Surrogate-model predictions

α-quartz O₂Si (P3₂21), Ge-As pair (Ge_{Si}–As_{O}); ML-estimated HSE06 (remark: shallow levels aren't counted); acceptor ionization energy (0/-) 3.84 eV
zincblende GaP, Au interstitial migration, q = +1; ML-estimated r2SCAN; migration barrier 0.52 eV
cubic diamond (C), Ni-K pair (Niᵢ–Kᵢ); ML-HSE06 (remark: shallow levels aren't counted); (2+/+) CTL above the VBM 1.03 eV
zincblende CdTe, S interstitial migration, q = 0; ML-predicted r2SCAN; migration barrier 0.57 eV
zincblende SeZn, migration of the P_{Se}–v_{Se} pair, q = +1; ML-HSE06; migration barrier 1.66 eV
zincblende SZn, W interstitial migration, q = +2; ML-predicted r2SCAN; migration barrier 1.17 eV
wurtzite GaN, complex formed by a vanadium interstitial and an As atom occupying a N lattice site; surrogate HSE06 (remark: shallow levels aren't counted); (2+/+) CTL above the VBM 2.08 eV
β-N₄Si₃, Pt interstitial migration, q = +1; ML-estimated r2SCAN; migration barrier 0.53 eV